Surrogate-model predictions

1. Hf0.5Zr0.5O2 in hafnia's polar orthorhombic form, with Hf and Zr in alternate (001) planes, interstitial Co as a nearest neighbour of one La atom in place of a host Zr atom: surrogate HSE06 (remark: shallow levels aren't counted) -1/-2 thermodynamic level (from VBM) 4.99 eV
2. α-Al2O3, Ga_Al-Ni_i complex: surrogate HSE06 binding energy for E_F pinned at mid-gap 0.11 eV
3. 3C-SiC, Cd_Si-O_C pair: estimated HSE06 equilibrium binding energy at mid-gap 3.37 eV
4. 2H-MoS2, N_S-Na_i pair: estimated HSE06 energy released by the reaction N_S(-1) + Na_i(+1) → N_S–Na_i(0) 0.72 eV
5. baddeleyite-type HfO2, Na substituting for Hf paired with Y at a Hf site: ML-predicted HSE06 binding energy (positive if they attract) (Fermi level at the conduction band's bottom) -0.56 eV
6. zincite (ZnO), complex of chlorine substituting for oxygen and a Zn_i interstitial: ML-predicted HSE06 energy lowering upon pairing, Cl_O(+1) + Zn_i(+2) + 2 e⁻ → Cl_O–Zn_i(+1) -0.62 eV
7. β-Si3N4, nearest-neighbour configuration of the H interstitial and the Zr_Si substitutional defect: ML-estimated HSE06 complex binding energy, Zr_Si(-2) + H_i(-1) → Zr_Si–H_i(-3) -0.15 eV
8. AlN, Hf interstitial in charge state +1, wurtzite: surrogate r2SCAN activation energy for migration 1.85 eV
9. diamond (C), As atom occupying a C site paired with a Co_i interstitial: ML-HSE06 energy gain upon As_C(+1) + Co_i(+1) → As_C–Co_i(+2) -1.46 eV
10. InGaZnO4 in P2/m, aluminum at a zinc site next to barium in place of one gallium atom, an ordered alloy: ML-HSE06 (remark: shallow levels aren't counted) transition level above valence band (+2/+1) 0.46 eV
11. c-Si, Pd on Si's site next to interstitial Li: surrogate HSE06 (remark: shallow levels aren't counted) 0/-1 ionization level above the VBM 0.92 eV
12. zinc-blende SiGe in F-43m, nearest-neighbor pair of interstitial Li and interstitial F, an ordered alloy: surrogate HSE06 charge-conserving binding energy for F_i(-1) + Li_i(+1) → F_i–Li_i(0) 0.59 eV
13. cubic InP in F-43m, Hf_In-Re_In pair: estimated HSE06 binding energy of the neutral pair 0.09 eV
14. β-Ga2O3, interstitial He in charge state 0: ML-predicted HSE06 energy barrier for diffusion (excluding formation) 0.54 eV
15. germanium, B_Ge-Sb_Ge complex: ML-estimated HSE06 binding energy with the Fermi level at mid-gap 0.34 eV
16. bixbyite In2O3 in Ia-3, Li_In substitution next to S at an O site: ML-HSE06 charge-conserving binding energy for Li_In(+1) + S_O(+4) → Li_In–S_O(+5) 5.58 eV